At the ML-r²SCAN level, Hf3Zr4B12Ru3 (Pbam) shows a minimum plasma frequency of 1.78 eV.
At the ML-r²SCAN level, Ba2CaTi3O9 (P4/mmm) shows an in-plane (ab) hole effective mass of 1.77 m_0.
According to ML-r2SCAN+rVV10, Sr2CuAsO (P2_1/m, #11) (at 300 K) has an anharmonic linewidth/frequency (heat-capacity-weighted, %) of 1.97.
According to ML-r²SCAN, Y2Ni4AgBi3 (P-4m2, #115) has a maximum ρλ over the transport axes of 32.2 ×10⁻¹⁶ Ω m².
According to ML-r²SCAN, TiBa2O4 (Pnma, #62) (at 300 K) has a lattice contribution to the thermal diffusivity of 0.58 mm²/s.
At the ML-r²SCAN level, SrLiBiSe2S (P2_1/m, #11) shows a Debye characteristic temperature of 241 K.
At the ML-r²SCAN level, Pd3Au4 (R-3m) shows an optical dielectric constant (real part, 633 nm) of -9.9.
According to ML-r²SCAN, Zr6Zn23As (I4mm, #107) has a Poisson's ratio (μ) of 0.279.
At the ML-r²SCAN level, Ni3Lu8SnS16 (R3m, #160) shows a zero-point vibrational energy (ZPVE) of 34.7 meV atom⁻¹.
At the ML-HSE06 level, C21H14F2OS (P2_1, #4) shows an estimated minimum direct band gap of 3.43 eV.
At the ML-r2SCAN+U shifted to the HSE06 gap level, Mn3Fe2Ge3O12 (Ia-3d) shows an optical constant n at 589 nm of 2.04.
At the ML-HSE06 level, Gd3YO6 (P4_2nm, #102) shows an α_e of 18.2 Å³ per formula unit.